{"formula": "Rb₂AsTe₃", "sg": "P2₁/c, no. 14", "xc": "ML-DFT-HSE06", "predicted band gap including spin-orbit coupling [eV]": 1.3}